Approximate values from a learned model for real and hypothetical materials (not simulated directly):

We ran ML-r²SCAN on Pt with C in solid solution (900 K) and found that its free energy of segregation to grain boundaries is -0.31 eV.

When the (101) surface plane of Mg2CaN2 [I4/mmm] is calculated with ML-r²SCAN, the ionization energy is 2.99 eV.

When In6Al6SbAs11 [I-4] is calculated with ML-r2SCAN+rVV10, the mean electron effective mass is 0.094 m_e.

We ran ML-RPBE on the (101) surface of ScRhSn [Pnma] and found that its adsorption energy of NH2 by RPBE is -0.74 eV.

We ran ML-r2SCAN+rVV10 on a neutral Na vacancy in Y4NaTe3 [R-3m] (Na-rich) and found that its formation energy is 0.51 eV.

When CdBr2 [P-3m1] is calculated with ML-r2SCAN+rVV10, the shear modulus is 10.2 GPa.

When Pmc21 AlGaN2(010) [wurtzite (10-10)] covered by P63/mmc Sr(0001) is calculated with ML-r2SCAN+rVV10 with HSE06 band edges (remark: this method failed a lab check), the electron barrier is 2.05 eV.

We ran ML-r2SCAN+rVV10 with HSE06 band edges on I4/mmm Ba2ZrO4(110)/Cmc21 Si2N2O(110) and found that its valence offset (film less substrate) is -0.08 eV.

When the (110) surface plane of LiCuO2 [I213] is calculated with ML-r²SCAN, the surface energy is 0.80 J/m2.

When amorphous Si58Mg42 oxynitride with 30% N is calculated with ML-r²SCAN (remark: a learned potential made the glass), the static dielectric constant is 8.1.

We ran ML-r²SCAN on RbScO2 [P-1] and found that its static dielectric constant is 12.2.

We ran ML-r2SCAN+rVV10 with HSE06 band edges on P41212 SiO2(101) covered by Pm-3m LaZn(111) (remark: this method failed a lab check) and found that its electron barrier is 2.13 eV.

When CoAl(110) bonded to LaPO4(010) (monazite type) is calculated with ML-r2SCAN+rVV10 (remark: this method failed a lab check), the work of separation is 0.60 J/m².

We ran ML-r2SCAN+rVV10 with HSE06 band edges on C incorporated on the As sublattice in KCaAs [P4/nmm] (remark: further charges may be stable) and found that its transition level above valence band (0/-1) is 1.51 eV.

We ran ML-r²SCAN on Ti in dilute solid solution in Pt and found that its heat of solution from its element is -4.15 eV.

When Ni(001) bonded to LaInO3(100) (orthorhombic perovskite type) is calculated with ML-r2SCAN+rVV10 with HSE06 band edges, the electron barrier is 1.42 eV.